Estimates, from a fitted model

For each compound: ML-estimated bulk modulus B [GPa]; ML-estimated tensile modulus [GPa]
Ga1 O6 Rb1 Si2: 60 100
BrCa3Cu2La5O12: 102 130
SiPS: 21.7 41
In$_8$Pb$_8$O$_{19}$: 91 90
CuAu$_2$Sn: 114 70
V$_4$H$_4$NClO$_6$: 85 110
Ir$_{0.6}$Co$_{0.4}$O$_2$: 248 220
F$_2$: 4.01 9